All results below come from a machine-learned surrogate that estimates what the named method would give; none is a calculation or measurement. Some random noise has been added.

According to ML-HSE06, the pair stabilization energy (energy saved by combining two neutral defects into a neutral complex) for the C interstitial with an interstitial Co atom as its nearest neighbour in LaAlO3 (R-3c) equals 4.4 eV.
For reference, the ML-r2SCAN+rVV10 relaxed interfacial work of separation for Ru(0001) on Sr-ended SrSnO3(010) (orthorhombic perovskite structure) with 3.1 C atoms per square nanometre between them (remark: this method failed a lab check: a work of adhesion's change between two substrates) is about 1.1 J/m².
In the ML-HSE06 description of substitutional Ru on the Ge site next to one Cr atom in an interstitial position in SiGe, ordered as zinc blende (the real alloy is random), the pair binding energy (energy of the isolated neutral defects minus that of the neutral pair) is 1.7 eV.
Note that the ML-r2SCAN dopant segregation energy for a single Na interstitial at the boundary between Si(001) and a film of Sr (fcc) (remark: an idealized interface) is -1.4 eV.
We report the ML-r2SCAN energy of segregation (dopant at the optimal interface site minus dopant in the semiconductor) for an interstitial W atom at the junction of La4Rh3 and Si(111) (remark: an idealized interface) as -1.4 eV.
The segregation energy (final minus initial energy as the dopant leaves the semiconductor interior for the best interface site) for the Mn_i defect at the HfH2/Si(111) interface (remark: an idealized interface), according to ML-r2SCAN, is about -1.9 eV.
If you need the relaxed separation work for Zr-ended orthorhombic perovskite-type CaZrO3(010) covered first with 9.4e14 atoms/cm² of F and then with Ru(0001) (remark: this method failed a lab check: a work of adhesion's change between two substrates), ML-r2SCAN+rVV10 gives about 2.0 J/m2.
Method: ML-r2SCAN+rVV10; property: relaxed separation work; structure: MgO(110) (rock salt structure) covered first with Ti at 0.30 monolayer coverage and then with Pd(001) (remark: this method failed a lab check: a work of adhesion's change between two substrates); value: about 2.5 J/m².
For the Si monovacancy adjacent to Ag at a site normally held by Si in SiO2, ML-HSE06 gives the complex binding energy (sum of the two neutral formation energies minus that of the neutral pair) as 3.3 eV.
For SiGe, ordered as zinc blende (the real alloy is random) with N on the Ge sublattice sitting right next to one B atom in place of a host Si atom, ML-HSE06 gives the binding energy (separated minus paired, all defects neutral) as 1.1 eV.
We report the ML-HSE06 neutral complex binding energy for a single Mn interstitial with an interstitial H atom as its nearest neighbour in zinc-blende ZnTe as about 1.9 eV.
ML-r2SCAN puts the best-site segregation energy for substitutional C on the Si site at the plane of contact between VN and Si(111) (remark: an idealized interface) at about -0.56 eV.
Within the ML-r2SCAN approximation, the best-site segregation energy for the Nb3Sn/Si(110) heterointerface hosting interstitial Ti (remark: an idealized interface) takes the value -2.2 eV.
ML-HSE06 puts the binding energy (cost of moving the two defects far apart, all species neutral) for Ag substituting for Ti and Li occupying one Ti site side by side in anatase TiO2 at -0.6 eV.
Applied to the B_i defect at the interface between YZn and Si(001) (remark: an idealized interface), ML-r2SCAN gives the interfacial segregation energy (energy at the preferred interface site, taking the semiconductor interior as zero) as about -3.74 eV.
Property: interface segregation energy (referenced to the dopant inside the semiconductor, negative if the best interface site attracts it); system: Sn on a host lattice site at the interface of NbSi2 (CrSi2 type) on SiGe(001) (remark: an idealized interface); ML-r2SCAN value: 0.2 eV.
